Estimates, from a fitted model

Each compound, then its ML-estimated band gap energy [eV]
Zn$_{1.1}$Cu$_{1.95}$Sn$_{0.8832}$Ge$_{0.0768}$Se$_4$ | 1.04
CuHgKS$_4$Si (I$\bar{4}$) | 2.10
Sr(TiO$_3$)$_2$ (P4$_2$/mnm) | 2.94
RbYIr$_2$O$_{5.98}$Se$_{0.02}$ | 0.39
Rb$_2$MgSnSe$_4$ | 2.32
Si0.94Ge0.06O2 | 8.08
Zn$_{0.83}$Mn$_{0.17}$Ga$_2$Se$_4$ | 2.41
Tb$_{1.99}$Eu$_{0.01}$O$_2$S | 4.46
Bi$_{0.79}$Y$_{0.21}$FeO$_3$ | 2.07
La$_3$Sb$_{0.92}$As$_{0.08}$O$_3$ (C2/m) | 1.00
Mo$_{0.9}$W$_{0.1}$O$_3$ | 2.77
Na$_{1.95}$Cs$_{0.05}$In$_2$SiS$_6$ | 3.29
PtBr2O6 | 2.36
Cd(Ga$_{15}$Te$_{23}$)$_2$ | 1.17
InAg$_{1.75}$Sb$_{4.6}$Bi$_{1.15}$Se$_{11}$ | 0.84
Zr$_{0.729}$P$_{0.081}$Se$_2$ | 1.02
CoSb$_2$S$_4$ (C2/m) | 1.07
Sn$_{0.9}$B$_{0.1}$O$_2$ | 3.89
PbBiS$_2$Br (I4/mmm) | 1.42
Ba2(NdO3)Cl | 4.50
NaH6NO6 | 4.45
CsCd$_4$P$_3$ | 1.17
Ba2WO4 | 0.75
Rb$_3$Zr$_2$P$_5$O$_{18}$ (Cc) | 5.83
Rb$_2$Co$_3$TeWS$_{10}$ | 1.32
Li$_2$Cd$_3$(CO$_3$)$_4$ | 5.08
Ag$_2$SnHgSe$_{0.8}$S$_{3.2}$ | 1.28
Sm$_2$PdNiO$_6$ | 1.50
Zn$_{0.7}$Mg$_{0.3}$S (F$\bar{4}$3m) | 4.02
Y$_2$V$_2$IO$_9$ | 3.12
EuCu2SiSe4 | 2.18
AgScSiO4 | 4.12